# Properties predicted by machine learning for real and hypothetical materials

At the ML-r2SCAN with HSE06 band edges level, Nb2AlC on Si(001) (remark: this method failed a lab check) shows an electron barrier of 0.3 eV.
At the ML-r2SCAN with HSE06 band edges level, IrGa on In2AsP(110) (remark: this method failed a lab check) shows an electron barrier of -0.1 eV.
According to ML-r2SCAN+rVV10 with HSE06 band edges, In(101) on CaMoO4(001) (scheelite structure) has an electron barrier of 0.5 eV.
At the ML-r2SCAN level, orthorhombic ZnYCuTeS2 [Cmcm] shows a static permittivity of 13.
At the ML-r2SCAN+rVV10 with HSE06 band edges level, the cubic RbH(100)/tetragonal K2HgO2(001) interface, lattice match 2 shows a valence offset (film less substrate) of 0.5 eV.
According to ML-r2SCAN, monoclinic Y2RhGe2 [C2/m] has a shear modulus of 59 GPa.
At the ML-r2SCAN with HSE06 band edges level, P vacancy in Hg2Zn2AsP3 [C2] (remark: further charges may be stable) shows a transition level above valence band (0/-1) of 0.5 eV.
At the ML-HSE06 level, monoclinic Li2NbO3 [C2/m] shows an estimated band gap of 1.5 eV.
At the ML-r2SCAN+rVV10 level, trigonal Zn2SnS2N4O2 [P3m1] shows an estimated band gap of 1.5 eV.
According to ML-r2SCAN, tetragonal U4Zn2Co5Si11Ge2 [P4/nmm] has a shear modulus of 83 GPa.
According to ML-r2SCAN with hybrid band edges, Al0.9La0.1O1.5/Si (remark: a learned potential made the glass; this method failed a lab check) has an electron barrier of 1.7 eV.
According to ML-HSE06 with spin–orbit coupling, the InxGa1−xAs (x = 0.625)/In0.4375Al0.5Ga0.0625P interface (substrate: GaAs0.125P0.875(001)) (remark: this method failed a lab check) has a hole barrier from the first layer into the second of 1.0 eV.
At the ML-r2SCAN level, tetragonal Ca2Pd3Sb4 [I4/mmm] shows a shear modulus of 18 GPa.
According to ML-r2SCAN+rVV10, HfO2–TeO2–ZrO2 glass (84 mol% HfO2, 11 mol% TeO2, 5 mol% ZrO2) (remark: a learned potential made the glass) has a Young's modulus of 132 GPa.
At the ML-r2SCAN level, the (0001) surface of hexagonal WCr3C3N [P-6m2] shows a work function of 5.8 eV.
At the ML-r2SCAN level, the a-SiO2/a-HfO2 interface with Ga–Nb oxide interlayer (cation ratio 75:25) (remark: a learned potential made the glass; this method failed a lab check; the HfO2 is largely crystalline) shows a threshold shift of 0.09 V.